# Neural-network predictions for known or invented materials (not simulated directly)

crystal	symmetry	method	predicted band gap [eV]
CaSn<sub>2</sub>S<sub>4</sub>	Ama2, orthorhombic	ML-HSE06+D3	1.96